Calculated results with some random noise added

crystal & symmetry & case & functional & remark & result \\
\hline
α-Al2O3 & - & -3 state of the Sc_Al–V_Al complex & approximate r2SCAN & - & kinetic barrier to long-range diffusion (in all three dimensions) 2.7 eV \\
diamond cubic Si & - & Au on Si's site next to interstitial Mn & approximate HSE06 & - & 0/-1 thermodynamic level (from VBM) 0.49 eV \\
m-HfO2 & - & Ca_Hf-Zr_Hf complex & approximate HSE06 & the host may rearrange around Ca_Hf–Zr_Hf(0); the host may rearrange around Ca_Hf(0) & neutral-state association energy -0.36 eV \\
HfZrO4 & Pc & substitutional N on the O sublattice next to Ta on the Hf site, an ordered alloy & approximate HSE06 & - & 0/-1 transition level relative to the CBM (downward) 0.46 eV \\
4H-SiC & - & Cl_C substitutional defect and one Mg atom in place of a host Si atom on neighbouring sites & approximate HSE06 & - & thermodynamic charge transition level (+1/0) from the valence band 2.45 eV \\
β-Ga2O3 & - & N_O-N_O complex & approximate HSE06 & - & energy of the 0/-2 transition above the valence band top 3.63 eV \\
wurtzite GaN & - & complex of fluorine at a nitrogen site and a vacant gallium site & approximate HSE06 & - & thermodynamic 0/-1 level above the valence band 1.28 eV \\
monoclinic ZrO2 & - & substitutional Mg on the Zr sublattice paired with Ti replacing a Zr atom & approximate HSE06 & the host may rearrange around Mg_Zr–Ti_Zr(+2); the host may rearrange around Mg_Zr(+2); the host may rearrange around Ti_Zr(+2) & binding energy when E_F lies at the host's own trapped hole's level -0.26 eV \\
cubic BN & - & B vacancy immediately neighbouring an interstitial H atom & approximate HSE06 & - & (0/-1) level measured from the valence band maximum 1.85 eV \\